# A fitted model's guesses for possibly hypothetical materials (not calculations)

Compound, Symmetry, Method, Predicted band gap [eV]
magnesium cadmium titanium antimonide (Mg24Cd7TiSb32), "P-43m, no. 215", ML-r²SCAN+rVV10, 0.66
NaGdAs6Ni12O32, "P1, no. 1", ML-r²SCAN+U, 0.49
N10H18CdO9, Imm2, ML-r²SCAN+rVV10, 3.49
Nb-Ag compound Nb3Ag5, "P-43m, no. 215", ML-DFT-LDA, 0.00